# Learned estimates of DFT results for real and hypothetical materials (not calculations)

Crystal	Theory	Remark	Work of separation [J/m²]
BaZrO₃ (100) (Pm3̄m)/BaAgP (101̄0) (P6₃/mmc) interface	ML-r²SCAN+rVV10	this method failed a lab check	0.79